Estimated by a model fitted to DFT

compound & system & functional & E$_b$ (positive = bound) for neutral defects [eV] \\
\hline
monoclinic HfO$_2$ & $\mathrm{In_{Hf}}$-$\mathrm{La_{Hf}}$ complex & ML-estimated HSE06 hybrid DFT & 1.25 \\